Surrogate-model predictions

crystal	symmetry	system	theory	remark	result
monoclinic HfO2	P21/c	N on O's site next to Sn on Hf's site	ML-predicted hybrid DFT (HSE06)	-	binding energy (positive if they attract) (N_O(-1) + Sn_Hf(0) → N_O–Sn_Hf(-1)) 0.3 eV
4H-silicon carbide	-	iodine incorporated on the silicon sublattice next to fluorine incorporated on the carbon sublattice (ISi–FC)	ML-estimated hybrid DFT (HSE06)	-	binding energy (positive if they attract) (F_C(0) + I_Si(-1) → F_C–I_Si(-1)) 3.39 eV
zinc-blende Si0.5Ge0.5	-	interstitial nickel next to zirconium incorporated on the silicon sublattice (Ni_i–Zr_Si), modeled as an ordered alloy	estimated hybrid DFT (HSE06)	shallow levels aren't counted	transition level above valence band (+1/0) 0.09 eV
α-tin monoxide	-	interstitial hydrogen next to zinc incorporated on the tin sublattice (H_i–Zn_Sn)	ML-predicted hybrid DFT (HSE06)	shallow levels aren't counted	transition level above valence band (0/-1) 0.16 eV
hafnon (hafnium silicate)	-	titanium incorporated on the hafnium sublattice next to manganese incorporated on the silicon sublattice (TiHf–MnSi)	estimated hybrid DFT (HSE06)	shallow levels aren't counted	transition level above valence band (-3/-4) 6.97 eV
monoclinic gallium oxide	-	oxygen self-interstitial next to beryllium incorporated on the gallium sublattice (O_i–Be_Ga)	estimated hybrid DFT (HSE06)	shallow levels aren't counted	transition level above valence band (0/-1) 2.22 eV
Al2O3	R-3c	Bi migration by the interstitial mechanism, corundum, charge +1	estimated DFT (r2SCAN)	-	migration barrier 1.76 eV
zirconium silicate	I4_1/amd	tungsten incorporated on the silicon sublattice next to iodine incorporated on the oxygen sublattice (WSi–IO)	ML-hybrid DFT (HSE06)	shallow levels aren't counted	transition level below conduction band (-1/-2) 0.41 eV
zincite (zinc oxide)	-	interstitial sodium next to titanium incorporated on the zinc sublattice (Na_i–Ti_Zn)	ML-hybrid DFT (HSE06)	-	binding energy (positive if they attract) (Ti_Zn(+1) + Na_i(+1) + e⁻ → Ti_Zn–Na_i(+1)) -0.33 eV
α-gallium nitride	-	titanium incorporated on the gallium sublattice next to silicon incorporated on the gallium sublattice (TiGa–SiGa)	ML-predicted hybrid DFT (HSE06)	shallow levels aren't counted	transition level above valence band (+2/+1) 2.35 eV
m-zirconia	-	interstitial beryllium next to gallium incorporated on the zirconium sublattice (Be_i–Ga_Zr)	surrogate hybrid DFT (HSE06)	-	binding energy (positive if they attract) (Ga_Zr(-1) + Be_i(0) → Ga_Zr–Be_i(-1)) 0.79 eV
argutite (germanium dioxide)	-	gallium incorporated on the germanium sublattice next to bromine incorporated on the oxygen sublattice (GaGe–BrO)	surrogate hybrid DFT (HSE06)	shallow levels aren't counted	transition level below conduction band (+2/+1) 3.51 eV
wurtzite aluminum nitride	-	aluminum monovacancy next to arsenic incorporated on the nitrogen sublattice (VAl–AsN)	ML-estimated hybrid DFT (HSE06)	shallow levels aren't counted	transition level above valence band (+4/+3) 0.33 eV
diamond cubic silicon	-	interstitial iron next to interstitial carbon (Fe_i–C_i)	ML-predicted hybrid DFT (HSE06)	shallow levels aren't counted	transition level above valence band (0/-1) 1.04 eV
zinc-blende gallium arsenide	F-43m	interstitial oxygen next to interstitial lithium (O_i–Li_i)	ML-estimated hybrid DFT (HSE06)	-	binding energy (positive if they attract) (Li_i(+1) + O_i(0) → Li_i–O_i(+1)) 0.26 eV
hexagonal lanthanum oxide	P-3m1	tungsten incorporated on the lanthanum sublattice next to lithium incorporated on the lanthanum sublattice (WLa–LiLa)	ML-estimated hybrid DFT (HSE06)	shallow levels aren't counted	transition level above valence band (+3/+1) 0.95 eV